Surrogate-model predictions

ML-HSE06 run on zinc-blende SiGe (space group F-43m), B on Ge's site next to Ca on Si's site, an ordered alloy (remark: shallow levels aren't counted) finished: position of the 0/-1 level above the VBM = 0.19 eV
surrogate r2SCAN run on rutile GeO2, Co on interstitial sites carrying total charge +3 finished: migration barrier = 1.99 eV
surrogate HSE06 run on 4H-SiC (space group P63mc), one Al atom in place of a host Si atom adjacent to the Sn_Si substitutional defect finished: pair binding energy at total charge -1 = -0.04 eV
ML-estimated r2SCAN run on SnO (space group P4/nmm), Re migration by the interstitial mechanism, tetragonal, charge +2 finished: activation energy for migration = 1.13 eV